{"compound": "CaLaSbO", "space_group": "P4/nmm, tetragonal", "method": "ML-r2SCAN+rVV10", "DOS at E_F [per eV per atom]": 0.088}
{"compound": "Ba2HfZrPd4", "space_group": "P4/mmm, tetragonal", "method": "ML-r2SCAN meta-GGA", "lowest Drude plasma frequency [eV]": 2.80}
{"compound": "YLa3Se6", "space_group": "P2_1/m, monoclinic", "system": "point defect V_{Y}, in the growth limit that most favours this defect", "method": "ML-r2SCAN with HSE06 band edges", "remark": "further charges may be stable", "formation energy at the VBM for charge state -1 [eV]": 2.45}
{"compound": "Ba2Pd6ZnP", "space_group": "R-3m", "method": "ML-r2SCAN meta-GGA", "SOC-corrected formation energy [eV per atom]": -0.65}
{"compound": "Na2O2", "space_group": "P-62m, hexagonal", "method": "ML-r2SCAN meta-GGA", "max. longitudinal piezo coefficient d [pC/N]": 2.3}
{"compound": "Pd6Fe23", "space_group": "Fm-3m, cubic", "method": "ML-r2SCAN meta-GGA", "ρλ [×10⁻¹⁶ Ω m²]": 15.3}
{"compound": "La2Ni6Ge", "space_group": "C2/m", "method": "ML-r2SCAN meta-GGA", "Im ε_inter at ħω = 1.25 eV": 34.8}
{"compound": "CaMgZr4Rh4", "space_group": "Pnnm, orthorhombic", "method": "ML-r2SCAN meta-GGA", "maximum plasma frequency [eV]": 3.30}
{"compound": "AgMnMo4Se8", "space_group": "Cm, monoclinic", "method": "ML-r2SCAN meta-GGA", "DOS at E_F [per eV per atom]": 0.336}
{"compound": "Rh3PtCu3Sn", "space_group": "R3", "method": "ML-r2SCAN meta-GGA", "longitudinal speed of sound [km s⁻¹]": 4.81}
{"compound": "Ba2MoWO8", "space_group": "P6_3/mmc, hexagonal", "method": "ML-r2SCAN meta-GGA", "maximum local magnetic moment [μB]": 0.57}
{"compound": "Zr3Rh2Ga4", "space_group": "P-6", "method": "ML-r2SCAN meta-GGA", "ε_1 at 633 nm": 3.9}